Formula & Symmetry & Case & Method & Remark & Result \\
\hline
CeN8SmTa10 & Cmmm & - & ML-r²SCAN & - & average linear thermal expansion coefficient at 300 K 5.6 ppm/°C \\
AgZn2GaS4 & I-42m & Zn vacancy, in the growth that favours it most & ML-r²SCAN with HSE06 band edges & further charges may be stable & formation energy (EF = Eg/2) 0.94 eV \\
amorphous Ge65Sn22Zn13 oxide & - & - & ML-r²SCAN+rVV10 & a learned potential made the glass & formation energy per atom -1.68 eV/atom \\
YGa2Sb & P4/mmm & - & ML-r²SCAN & - & ΔEf -0.52 eV/atom \\
Au3GeSn2 & Pmmn & - & ML-r²SCAN & - & predicted E_gap 0.00 eV \\
a-SiO2/a-HfO2 interface with U–Ta oxide interlayer (cation ratio 75:25) & - & - & ML-r²SCAN & a learned potential made the glass; this method failed a lab check; the HfO2 is largely crystalline & threshold voltage shift ΔVth -0.260 V \\
LiO4RbY2 & Cmcm & - & ML-r²SCAN & - & effective mass of holes 4.1 mₑ \\
O15Rb3ScSi3W2 & P-1 & - & ML-r²SCAN & - & effective mass of holes 8.7 mₑ \\
C8Cr12Ge3In5Mn4 & P3m1 & - & ML-r²SCAN & - & intraband plasma frequency 1.99 eV \\
CoAl(110) deposited on bixbyite-type Sc2O3(110) & - & - & ML-r²SCAN+rVV10 & this method failed a lab check & ideal work of separation 1.27 J/m2 \\
Sn(100) deposited on Ca-terminated orthorhombic perovskite-type CaZrO3(010) & - & - & ML-r²SCAN+rVV10 with HSE06 band edges & - & n-type barrier height 1.70 eV \\
La3Sr4In & Immm & - & ML-r²SCAN & - & intraband plasma frequency 1.73 eV \\